ML-DFT-HSE06 gives Mn_In in cubic AgIn5S8 (remark: further charges may be stable) a transition level above valence band (+1/0) of 0.31 eV.